Lu2Si3O9 in C2/m | ML-HSE06 hybrid DFT | estimated E_gap 6.48 eV